Estimated by a model fitted to DFT

the MgIn2S4(100)/BaO(100) interface was studied in surrogate r2SCAN+rVV10, where its ideal work of separation equals 0.6 J/m².
the FePt(001)/Hf5Ge3(10-10) interface was studied in surrogate r2SCAN+rVV10, where its ideal work of separation equals 4.7 J/m².
P4/mbm Hf3Si2(110) on Pnma MoGe2(101) was studied in surrogate r2SCAN+rVV10, where its ideal work of separation equals 4 J/m².
the ZnGeAs2(101)/monoclinic Ga2O3(100) interface was studied in surrogate r2SCAN+rVV10, where its ideal work of separation equals 0.4 J/m².
the Ba2SnO4(001)/ZnRh2O4(100) interface was studied in surrogate r2SCAN+rVV10, where its ideal work of separation equals 1.7 J/m².
Within surrogate r2SCAN+rVV10, the TiAl-terminated Ti3AlC(001)–Pb(111) interface (remark: this method has passed no lab check, and failed one on pairs that react) is found to have an ideal work of separation of 1.7 J/m².
the Ta2C(0001)/InS(101) interface was studied in surrogate r2SCAN+rVV10 (remark: this method failed a lab check: work of separation), where its ideal work of separation equals 3 J/m².
Within surrogate r2SCAN+rVV10, the VB2(10-11)/Nb2AlC(0001) interface is found to have an ideal work of separation of 5 J/m².
the Ta3AlC2(0001)/Ca(111) interface was studied in surrogate r2SCAN+rVV10, where its ideal work of separation equals 2.7 J/m².
Within surrogate r2SCAN+rVV10, P-6m2 MoC(10-10) on Cmmm Nb5B6(010) is found to have an ideal work of separation of 5.4 J/m².
the TaVO5(010)/InN(0001)A interface was studied in surrogate r2SCAN+rVV10, where its ideal work of separation equals 1.8 J/m².
Within surrogate r2SCAN+rVV10, the Nb3Au(110)/In(101) interface is found to have an ideal work of separation of 3 J/m².
Within surrogate r2SCAN+rVV10, the ScGe(001)/V(111) interface is found to have an ideal work of separation of 3.5 J/m².
Within surrogate r2SCAN+rVV10, the B-terminated HfB2(0001)–Y(0001) interface (remark: this method has passed no lab check, and failed one on pairs that react) is found to have an ideal work of separation of 5.3 J/m².
Within surrogate r2SCAN+rVV10, Pm-3n Nb3Au(100) on I-42m Cu2WS4(001) (remark: this method failed a lab check: work of separation) is found to have an ideal work of separation of 2.1 J/m².
Within surrogate r2SCAN+rVV10, the α-W(100)/CuSe2(010) interface is found to have an ideal work of separation of 3.7 J/m².